Machine-learning estimates, not calculations

- alpha-quartz silicon(IV) oxide (P3₂21, no. 154), defect pair of vanadium at an interstitial site and a Zn-on-Si substitution: ML-estimated HSE06 binding energy of the complex ((Zn_Si–vanadiumᵢ)× from Zn_Si′′ + vanadiumᵢ••, positive = bound) 3.78 eV
- monoclinic HfO2, Si in place of one Hf atom beside P on the O site: ML-HSE06 energy released by the reaction P_O(+3) + Si_Hf(0) → P_O–Si_Hf(+3) 3.17 eV
- monoclinic ZrO2, F_O substitutional defect directly beside Mo at a site normally held by Zr: estimated HSE06 binding energy (positive if they attract) (F_O(+1) + Mo_Zr(-1) → F_O–Mo_Zr(0)) 0.3 eV
- 4H-SiC, Ga on Si's site next to N on Si's site: estimated HSE06 binding energy (positive if they attract) (Ga_Si(-1) + N_Si(+1) → Ga_Si–N_Si(0)) 0.74 eV
- zinc-blende GaAs, substitutional O on the As site next to the O_As substitutional defect: surrogate HSE06 complex binding energy for total charge +2 0.16 eV
- wurtzite ZnO, Ga on Zn's site next to interstitial Li: surrogate HSE06 binding energy associated with Ga_Zn(+1) + Li_i(+1) → Ga_Zn–Li_i(+2) -0.56 eV
- wurtzite AlN (P63mc), nearest-neighbor pair of interstitial Mn and Sn at an Al site: ML-estimated HSE06 stabilization energy of the pair in Sn_Al(+1) + Mn_i(+1) → Sn_Al–Mn_i(+2) -0.42 eV
- MgO (Fm-3m), Al_Mg-Sb_Mg pair: ML-predicted HSE06 binding energy (positive if they attract) (between neutral defects) 1.75 eV